formula & symmetry & theory & intrinsic resistivity at 300 K [uOhm cm] \\
\hline
VTi3N & #221 & ML-DFT (r2SCAN) & 47 \\
Zr9Sn2Sb2Pb4N4 & #166 & ML-DFT (r2SCAN) & 38.2 \\
Hf2InS4 & #63 & ML-PBEsol + SOC & 117 \\
RhCu & #204 & ML-DFT-PBEsol & 10.8 \\
Nb5WMo4 & P4/mmm & ML-DFT (r2SCAN) & 6.8 \\
Au2Rh3PdIr6 & #221 & ML-PBEsol + SOC & 17.1 \\
YNi11TeAs4 & P42/mnm & ML-DFT (r2SCAN) & 54 \\
InCu2Sr & #225 & ML-DFT (r2SCAN) & 30.2 \\